{"compound": "NiZrSi2N7", "space_group": "C2", "system": "300 K", "method": "ML-DFT-r2SCAN", "lattice thermal conductivity [W/(m K)]": 9.2}
{"compound": "K4Ru2H7P4O18", "space_group": "P2_1/c", "method": "ML-DFT-r2SCAN", "net magnetic moment [μB/atom]": 0.028}
{"compound": "BaO2", "space_group": "C2/c", "method": "ML-DFT-r2SCAN", "vibrational free energy (1000 K) [meV/atom]": -338}
{"compound": "a-SbPSe (atomic ratio Sb:P:Se = 26:16:58)", "method": "ML-r²SCAN+rVV10", "remark": "a learned potential made the glass", "mean bond length [Å]": 2.521}
{"compound": "Yb2Ti2S2O11", "space_group": "Cmcm", "method": "ML-DFT-r2SCAN", "resistivity times mean free path along best axis [×10⁻¹⁶ Ω m²]": 91}
{"compound": "a-BC:H (55 at.% B, 10 at.% C and 35 at.% H, mass density 1.803 g cm⁻³)", "method": "ML-r²SCAN+rVV10", "remark": "a learned potential made the glass; the potential biases the coordination", "mean coordination": 5.6}
{"compound": "BaCaYGa2", "space_group": "R3m", "method": "ML-DFT-r2SCAN", "interband ε2 (3 eV)": 9.2}
{"compound": "Rb2SrCdF6", "space_group": "Cmcm", "method": "ML-DFT-r2SCAN", "hole density of states mass [m_e]": 8.5}
{"compound": "Mg3CaBr8", "space_group": "R-3m", "method": "ML-DFT-HSE06", "predicted least direct gap with spin-orbit coupling [eV]": 5.35}
{"compound": "Sr2GaGeSb", "space_group": "P2_1/m", "method": "ML-r²SCAN+rVV10", "elastic constant (C11) [GPa]": 60}
{"compound": "B6As", "space_group": "Imm2", "method": "ML-DFT-r2SCAN", "hole density of states mass [m_e]": 1.45}
{"compound": "CsTaSiS5", "space_group": "P-1", "method": "ML-r²SCAN+rVV10", "net magnetic moment [μB/atom]": 0.000}